ML estimates (not first-principles results)

[ML-r²SCAN+rVV10 with HSE06 band edges] SrCd3TeS2O in P-1, In_Cd center, in the growth regime where the defect forms most readily (remark: further charges may be stable): formation energy with the Fermi level at midgap = 0.23 eV
[ML-r²SCAN with HSE06 band edges] K2Na2BeP2 in R-3m, v_P center, in the growth regime where the defect forms most readily (remark: further charges may be stable): formation energy with the Fermi level at midgap = 0.84 eV